Neural-network predictions (not calculations).

Calculations on Al0.25Ga0.75Sb/Al0.125Ga0.875Sb on In0.625Al0.375As(001) with ML-HSE06 with spin–orbit coupling (remark: this method failed a lab check) yield a conduction band lineup (Al0.125Ga0.875Sb measured from Al0.25Ga0.75Sb) of 0.0 eV.
Calculations on Ge/In0.125Ga0.875As0.625P0.375 on GaAs(001) with ML-HSE06 with spin–orbit coupling (remark: this method failed a lab check) yield a conduction band lineup (In0.125Ga0.875As0.625P0.375 measured from Ge) of 0.1 eV.
With ML-HSE06 with spin–orbit coupling, we obtain for the In0.625Ga0.375P0.1875Sb0.8125–InSb0.25P0.75 heterointerface on InP(001) (remark: this method failed a lab check) a conduction band lineup (InP0.75Sb0.25 measured from In0.625Ga0.375P0.1875Sb0.8125) of -0.3 eV.
Calculations on In0.5625Al0.4375As0.875Sb0.125/In0.4375Al0.4375Ga0.125As0.3125P0.6875 on GaSb(001) with ML-HSE06 with spin–orbit coupling (remark: this method failed a lab check) yield a conduction band lineup (In0.4375Al0.4375Ga0.125As0.3125P0.6875 measured from In0.5625Al0.4375As0.875Sb0.125) of 0.2 eV.